Estimates, from a fitted model

ML-estimated highest phonon frequency [meV]
Ag₂DyGe₂ | 33.9
Zn7Se6Cl2O18 | 103
In$_{0.61}$Ga$_{0.39}$P | 45.0
SeAs$_2$H$_2$CO$_7$ | 288
AlNO$_4$ | 184
CoTe$_6$Se$_{13}$ | 30.8
Tm$_2$Te$_2$O$_7$ | 93.4
SrZr(GeO$_3$)$_3$ | 113
LuFO | 68.5
Sc$_2$GePbSe$_6$ | 39.8
Ba$_3$Nb$_{1.97}$Ir$_{0.03}$ZnO$_9$ | 98.6
Cr$_2$NiTe$_4$ | 30.2
Eu$_2$SiNiO$_6$ | 96.1
O$_{0.05}$Se$_{0.95}$ | 49.9
SrMgC$_2$O$_6$ | 183
Hf$_{0.0097}$Zr$_{1.0104}$Si$_{0.9709}$As$_{0.0007}$P$_{0.0066}$O$_4$ | 125
Cs$_2$H$_9$Re | 245
NiGeS$_3$ | 54.9
CdEuTe0.95S0.05 (C2/c) | 18.6
Ni$_2$AsHO$_5$ | 253
H1.4F0.6 | 410
Rb$_2$Si$_3$O$_7$ | 140
K$_3$Ti$_2$IrO$_{11}$ | 113
Na$_2$V$_2$CuGe$_2$O$_{10}$ | 119
Eu$_{0.17}$Co$_{0.83}$F$_2$ | 66.6
Ni0.85Cu0.15FeH4O2F5 | 282
NNa$_7$Nb$_2$O$_{11}$ | 128
OP$_2$ (Pnma) | 102
InAs0.37P0.63 | 39.8
Sr$_2$CoAlSbO$_3$ | 81.3
Mg7P5.25As0.75H4O24 | 290
TiIrSe$_4$ (Pmn2$_1$) | 36.3